Machine-learning estimates, not calculations

Fm-3m Cu(100) on Pnma BaCl2(100); estimated r2SCAN+rVV10 (remark: this method failed a lab check: work of separation); work of separation: 0.59 J/m²
tetragonal IrO<sub>2</sub>(100) on top of hexagonal WS<sub>2</sub>(0001); estimated r2SCAN+rVV10 (remark: this method failed a lab check: work of separation); work of separation: 0.35 J/m²
Cmc21 WP2(021) on Fm-3m Mg2Si(111); estimated r2SCAN+rVV10 (remark: this method failed a lab check: work of separation); work of separation: 1.19 J/m²
Pm-3m Ti3AlC(111) on Pnma SrZnO2(001); estimated r2SCAN+rVV10 (remark: this method failed a lab check: work of separation); work of separation: 3.11 J/m²
cubic Ba<sub>3</sub>SnO(100) on top of hexagonal Ta<sub>3</sub>AlC<sub>2</sub>(0001); estimated r2SCAN+rVV10; work of separation: 2.06 J/m²
I4/mmm Pt2Si(100) on Pm-3m KMgF3(100); estimated r2SCAN+rVV10 (remark: this method failed a lab check: work of separation); work of separation: 0.52 J/m²
hexagonal CuS(0001) on top of cubic Li<sub>2</sub>AgSb(110); estimated r2SCAN+rVV10 (remark: this method failed a lab check: work of separation); work of separation: 1.15 J/m²
hexagonal Nb<sub>3</sub>Se<sub>4</sub>(10-10) on top of orthorhombic Ni<sub>2</sub>Si(100); estimated r2SCAN+rVV10; work of separation: 1.95 J/m²
monoclinic TaS<sub>3</sub>(10-2) on top of cubic Co(111); estimated r2SCAN+rVV10; work of separation: 1.75 J/m²
hexagonal MnTe(10-12) on top of tetragonal TeO<sub>2</sub>(110); estimated r2SCAN+rVV10; work of separation: 0.77 J/m²
Fm-3m Pd(111) on Immm LiC(011); estimated r2SCAN+rVV10 (remark: this method failed a lab check: work of separation); work of separation: 1.93 J/m²
orthorhombic TiSi(210) on top of orthorhombic Sr<sub>3</sub>SiO(010); estimated r2SCAN+rVV10 (remark: this method failed a lab check: work of separation); work of separation: 1.4 J/m²